Surrogate-model predictions

Q: What does ML-r2SCAN+rVV10 give for the trigonal HfSe2 (0001)/rhombohedral NaRhO2 (0001) interface?
A: The work of separation (WoS) is 0.8 J m⁻².

Task: estimate the ML-r2SCAN+rVV10 result for the tetragonal SrAu2O4 (110)/orthorhombic SrCO3 (100) interface.
Answer: work of separation (WoS) 1.2 J m⁻²

Q: What does ML-r2SCAN+rVV10 give for the hexagonal BeO (11-20)/cubic PbTe (110) interface?
A: The work of separation (WoS) is 0.4 J m⁻².

Task: estimate the ML-r2SCAN+rVV10 result for the cubic Ag2O (110)/rhombohedral AgInO2 (01-12) interface.
Answer: work of separation (WoS) 1.3 J m⁻²